Surrogate-model predictions

Within ML-estimated r2SCAN+rVV10, a film of YCuS2(100) (Pnma) on KCuO2(110) (Cmcm) is found to have a work of interfacial separation of 0.9 J m-2.
Within ML-estimated r2SCAN+rVV10, a film of InTaO4(110) (P2/c) on MgSc2S4(110) (Fd-3m) is found to have a work of interfacial separation of 1.13 J m-2.